Output of a DFT surrogate (not calculations):

Y2Te2Se (space group R-3m, rhombohedral), native Te interstitial / ML-r2SCAN+rVV10 with HSE06 band edges (remark: further charges may be stable) / E_c − ε(+/0): 1.15 eV
MgHgCd2Se4 (space group I-42m, tetragonal), Er-on-Hg substitution / ML-r2SCAN+rVV10 with HSE06 band edges (remark: further charges may be stable; 4f levels left out) / E_c − ε(+/0): 0.00 eV
Mn2Hf3S8 (space group C2/m), V on Hf's site / ML-DD-RSH-CAM (remark: further charges may be stable) / E_c − ε(+/0): 1.72 eV
YOF (space group P4/nmm), O vacancy / ML-DD-RSH-CAM (remark: further charges may be stable) / E_c − ε(+/0): 2.42 eV
CeSnPN (space group R-3m, rhombohedral), Ni-on-Ce substitution / ML-r2SCAN with HSE06 band edges (remark: further charges may be stable) / E_c − ε(+/0): 0.67 eV
LaZnAsO (space group P4/nmm, tetragonal), Nb-on-As substitution / ML-hybrid DFT (HSE06) (remark: further charges may be stable) / E_c − ε(+/0): 0.77 eV
Ti3O3N2 (space group Cmcm, orthorhombic), F-on-O substitution / ML-hybrid DFT (HSE06) (remark: further charges may be stable) / E_c − ε(+/0): 0.00 eV
lanthanum hafnate (La2Hf2O7) (space group Fd-3m, cubic), Cr-on-Hf substitution / ML-hybrid DFT (HSE06) (remark: further charges may be stable) / E_c − ε(+/0): 4.44 eV
Zr3O3N2 (space group Cmcm, orthorhombic), Cu interstitial / ML-r2SCAN with HSE06 band edges (remark: further charges may be stable) / E_c − ε(+/0): 0.54 eV
Cd2SnSiP4 (space group I-4, tetragonal), In-on-Cd substitution / ML-hybrid DFT (HSE06) (remark: further charges may be stable) / E_c − ε(+/0): 0.00 eV
GaAlAs2 (space group I-42d), As on Al's site / ML-hybrid DFT (HSE06) (remark: further charges may be stable) / E_c − ε(+/0): 1.02 eV
copper gallium telluride (CuGaTe2) (space group I-42d, tetragonal), native Ga interstitial / ML-r2SCAN+rVV10 with HSE06 band edges (remark: further charges may be stable) / E_c − ε(+/0): 0.10 eV
Tl3SbS3 (space group R3m, rhombohedral), F-on-S substitution / ML-r2SCAN+rVV10 with HSE06 band edges (remark: further charges may be stable) / E_c − ε(+/0): 0.28 eV
niobium(V) oxide (Nb2O5) (space group C2/c, monoclinic), Mo-on-Nb substitution / ML-r2SCAN with HSE06 band edges (remark: further charges may be stable) / E_c − ε(+/0): 1.03 eV
BiCuPtS3 (space group P212121), Cu on Pt's site / ML-hybrid DFT (HSE06) (remark: further charges may be stable) / E_c − ε(+/0): 0.77 eV
CuBSbS3 (space group P212121, orthorhombic), Se-on-Sb substitution / ML-r2SCAN with HSE06 band edges (remark: further charges may be stable) / E_c − ε(+/0): 1.35 eV
Ca3Mn2O6 (space group I4/mmm, tetragonal), native Mn interstitial / ML-hybrid DFT (HSE06) (remark: further charges may be stable) / E_c − ε(+/0): 0.82 eV
LiGeAuSi (space group R3m), Si on Au's site / ML-hybrid DFT (HSE06) (remark: further charges may be stable) / E_c − ε(+/0): 0.16 eV
Mg4Te3S (space group Pmn21), Al on Mg's site / ML-hybrid DFT (HSE06) (remark: further charges may be stable) / E_c − ε(+/0): 0.45 eV
NaBaAuS3 (space group P63/mmc, hexagonal), Na vacancy / ML-r2SCAN with HSE06 band edges (remark: further charges may be stable) / E_c − ε(+/0): 1.57 eV
HgZn3Te4 (space group P-43m), interstitial Zn / ML-r2SCAN+rVV10 with HSE06 band edges (remark: further charges may be stable) / E_c − ε(+/0): 0.34 eV
Ag2HgSiSe4 (space group I-42m), Ag vacancy / ML-hybrid DFT (HSE06) (remark: further charges may be stable) / E_c − ε(+/0): 0.91 eV
CaSO4 (space group Cmcm), interstitial O / ML-hybrid DFT (HSE06) (remark: further charges may be stable) / E_c − ε(+/0): 6.82 eV
HgZn2Se3 (space group Cc), interstitial H / ML-r2SCAN+rVV10 with HSE06 band edges (remark: further charges may be stable) / E_c − ε(+/0): 0.00 eV
Al4GeO8 (space group C2/m), Ni on Al's site / ML-hybrid DFT (HSE06) (remark: further charges may be stable) / E_c − ε(+/0): 4.97 eV
InAl4Sb5 (space group Imm2, orthorhombic), Ti-on-Al substitution / ML-hybrid DFT (HSE06) (remark: further charges may be stable) / E_c − ε(+/0): 1.41 eV
Na2V4O11 (space group C2/m), Mo on V's site / ML-r2SCAN with HSE06 band edges (remark: further charges may be stable) / E_c − ε(+/0): 0.53 eV
Rb3SbO3 (space group I-43m, cubic), F-on-O substitution / ML-r2SCAN with HSE06 band edges (remark: further charges may be stable) / E_c − ε(+/0): 2.13 eV
Sr2GaAlSe5 (space group Cmc21, orthorhombic), La-on-Sr substitution / ML-r2SCAN+rVV10 with HSE06 band edges (remark: further charges may be stable) / E_c − ε(+/0): 0.02 eV
AgMg2GaS4 (space group I-42m, tetragonal), Sr-on-Ag substitution / ML-hybrid DFT (HSE06) (remark: further charges may be stable) / E_c − ε(+/0): 0.06 eV
GaAl2P3 (space group Cc, monoclinic), native P interstitial / ML-hybrid DFT (HSE06) (remark: further charges may be stable) / E_c − ε(+/0): 1.18 eV
FeZnAsF (space group P4/nmm, tetragonal), As vacancy / ML-r2SCAN with HSE06 band edges (remark: further charges may be stable) / E_c − ε(+/0): 0.49 eV